In place of calculations or measurements, all entries below give a machine-learned model's estimate of what the named method would yield. Some random noise has been added.

In the case of the S_i defect bound to the Mg4V cluster in Si (Fd-3m) (remark: all defects neutral), the stepwise interstitial binding energy from ML-estimated HSE06 is 5.14 eV.
Our ML-estimated HSE06 estimate of the complex binding energy (sum of the two neutral formation energies minus that of the neutral pair) for a single Hf interstitial directly beside Mn substituting for Ge in SiGe (F-43m) is 2.65 eV.
The ML-estimated HSE06 neutral complex binding energy for Al on the Si sublattice directly beside one Hf atom in place of a host Ge atom in SiGe, ordered as zinc blende (the real alloy is random) is 0.3 eV.
ML-estimated HSE06 puts the binding energy (energy released when two neutral defects form a neutral pair) for Li at a site normally held by Ge next to one Pd atom in an interstitial position in SiGe, ordered as zinc blende (the real alloy is random) at 3.64 eV.
Note on an interstitial Ag atom held at a single InV defect in Si (remark: all defects neutral): stepwise interstitial binding energy with ML-estimated HSE06 is about 3.49 eV.
When Ag on the Ge sublattice in the first coordination shell of the Ga-on-Ge substitution in germanium (remark: all defects neutral) is treated with ML-estimated HSE06, the defect-pair binding energy is about 0.02 eV.
Going by ML-estimated HSE06, the pair dissociation energy (energy needed to split the neutral pair into isolated neutral defects) for the F interstitial adjacent to the Ag_i defect in Si (Fd-3m) should be 0.8 eV.
Note that the ML-estimated HSE06 sequential binding energy (energy with which the preformed neutral cluster holds one further neutral interstitial) for a vacancy decorated with four Ge on adjacent substitutional sites in silicon after capturing one Nb atom in an interstitial position is about 2.73 eV.
[ML-estimated HSE06] The defect binding energy (pair and separate parts all uncharged, positive means bound) for the nearest-neighbour configuration of an extra Ag atom between lattice sites and the As-on-Si substitution in Si (Fd-3m) is -0.1 eV.
ML-estimated HSE06 | the Sr_Si substitutional defect directly beside Zn substituting for Ge in SiGe, ordered as zinc blende (the real alloy is random) | binding energy (neutral pair relative to its separate neutral parts, positive if bound) | about 1.65 eV
The entry for the Mg2V complex in Si (Fd-3m) with the N_i defect attached records the ML-estimated HSE06 sequential binding energy (energy with which the preformed neutral cluster holds one further neutral interstitial) as about 4.1 eV.
This section concerns the vanadium interstitial held at a vacancy whose nearest neighbours include three B in Si (Fd-3m) (remark: all defects neutral), whose binding energy of the added interstitial in ML-estimated HSE06 is about 4.1 eV.
